Calculated results with some random noise added

At the approximate DFT-HSE06 level, a Si–Sr defect pair (Si_La–Sr_La) in hexagonal La₂O₃ (space group No. 164) (remark: the host may rearrange around Si_La–Sr_La(+2)) shows a transition level below conduction band (+2/+1) of 4.84 eV.